Estimated by a model fitted to DFT

We ran surrogate r2SCAN+rVV10 on MgCN<sub>2</sub>(01-12) with a ZrN(100) overlayer (remark: this method failed a lab check: work of separation) and found that its work of separation is 1.44 J/m².

When V(110) in contact with ScN(001) is calculated with surrogate r2SCAN+rVV10 (remark: this method failed its lab check), the work of separation is 2.46 J/m².

We ran surrogate r2SCAN+rVV10 on Pm-3n Nb3Te(111) on Fm-3m ZrO2(111) (remark: this method failed a lab check: work of separation) and found that its work of separation is 1.87 J/m².

We ran surrogate r2SCAN+rVV10 on NbAs<sub>2</sub>(001) with a Zr<sub>3</sub>O(0001) overlayer and found that its work of separation is 3.7 J/m².

When MnIr(101) with a NiAl(111) overlayer is calculated with surrogate r2SCAN+rVV10, the work of separation is 3.97 J/m².

We ran surrogate r2SCAN+rVV10 on TaP(001) with an Ir<sub>2</sub>Si(001) overlayer and found that its work of separation is 5.03 J/m².

When MgTe(10-10) with a NaF(100) overlayer is calculated with surrogate r2SCAN+rVV10, the work of separation is 0.48 J/m².

When NdCd(100) with a ScB<sub>2</sub>(11-20) overlayer is calculated with surrogate r2SCAN+rVV10, the work of separation is 3 J/m².

We ran surrogate r2SCAN+rVV10 on Nb<sub>2</sub>GaC(10-10) with an IrO<sub>2</sub>(100) overlayer and found that its work of separation is 3.16 J/m².

We ran surrogate r2SCAN+rVV10 on NdScO<sub>3</sub>(100) with a Zr<sub>3</sub>Si(110) overlayer (remark: this method failed a lab check: work of separation) and found that its work of separation is 2.29 J/m².

We ran surrogate r2SCAN+rVV10 on TiO<sub>2</sub>(112) [I4<sub>1</sub>/amd] with an AlGa<sub>3</sub>N<sub>4</sub>(010) [wurtzite (11-20)] overlayer and found that its work of separation is 2.11 J/m².

We ran surrogate r2SCAN+rVV10 on Pm-3m Ti3AlN(100) on R-3 Y6WO12(11-20) (remark: this method failed a lab check: work of separation) and found that its work of separation is 1.6 J/m².

We ran surrogate r2SCAN+rVV10 on Ta<sub>2</sub>Te<sub>3</sub>(20-1) with a RuO<sub>2</sub>(101) overlayer and found that its work of separation is 0.47 J/m².

We ran surrogate r2SCAN+rVV10 on Bi<sub>2</sub>Te<sub>3</sub>(0001) with a Sr<sub>2</sub>ZnN<sub>2</sub>(001) overlayer and found that its work of separation is 0.56 J/m².

We ran surrogate r2SCAN+rVV10 on MgO(100) with a Ti<sub>3</sub>AlN(110) overlayer (remark: this method failed a lab check: work of separation) and found that its work of separation is 1.96 J/m².

When YPt<sub>2</sub>(100) with a NbIr<sub>3</sub>(110) overlayer is calculated with surrogate r2SCAN+rVV10, the work of separation is 4.21 J/m².

When P63/mmc Nb2GaC(0001) on Im-3m Li(111) is calculated with surrogate r2SCAN+rVV10, the work of separation is 2.11 J/m².

We ran surrogate r2SCAN+rVV10 on Ni<sub>2</sub>B(101) with a Cu<sub>3</sub>Al(100) overlayer and found that its work of separation is 3.62 J/m².

We ran surrogate r2SCAN+rVV10 on HfC(100) with a TiSi(001) overlayer and found that its work of separation is 2.46 J/m².

We ran surrogate r2SCAN+rVV10 on PrPt<sub>2</sub>(110) with a Co<sub>2</sub>B(101) overlayer and found that its work of separation is 3.5 J/m².

When R-3m PtCoO2(01-12) on P63/mmc MoTe2(0001) is calculated with surrogate r2SCAN+rVV10 (remark: this method failed a lab check: work of separation), the work of separation is 0.75 J/m².

We ran surrogate r2SCAN+rVV10 on P21 HfZrO4(001) [ferroelectric hafnia (100)] on P-421m BaSe3(001) and found that its work of separation is 0.63 J/m².

When P-6m2 MoP(10-10) on Fm-3m CaF2(111) is calculated with surrogate r2SCAN+rVV10 (remark: this method failed a lab check: work of separation), the work of separation is 0.3 J/m².

We ran surrogate r2SCAN+rVV10 on Cu<sub>2</sub>HgGeS<sub>4</sub>(110) with a KBrO<sub>3</sub>(11-20) overlayer and found that its work of separation is 0.54 J/m².

When MoO<sub>3</sub>(100) with a cubic BN(110) overlayer is calculated with surrogate r2SCAN+rVV10, the work of separation is 0.87 J/m².

When Pd<sub>4</sub>Se(110) with an YSi(111) overlayer is calculated with surrogate r2SCAN+rVV10, the work of separation is 3.65 J/m².

We ran surrogate r2SCAN+rVV10 on LaYO<sub>3</sub>(100) with a LaOF(100) overlayer and found that its work of separation is 1.34 J/m².

We ran surrogate r2SCAN+rVV10 on Pm-3m MgPd(110) on Pm-3m HoMg(110) and found that its work of separation is 2.3 J/m².

We ran surrogate r2SCAN+rVV10 on K<sub>2</sub>SnCl<sub>6</sub>(111) with a Nb<sub>3</sub>Pt(111) overlayer (remark: this method failed a lab check: work of separation) and found that its work of separation is 1.82 J/m².

When R-3m MoB2(10-11) on I41/amd YPO4(100) is calculated with surrogate r2SCAN+rVV10 (remark: this method failed a lab check: work of separation), the work of separation is 1.22 J/m².

When P42/mnm CoGa3(001) on P63/mmc Na3As(0001) is calculated with surrogate r2SCAN+rVV10 (remark: this method failed a lab check: work of separation), the work of separation is 1.16 J/m².

When Ta(100) with a Mo<sub>3</sub>Ge(111) overlayer is calculated with surrogate r2SCAN+rVV10, the work of separation is 4.81 J/m².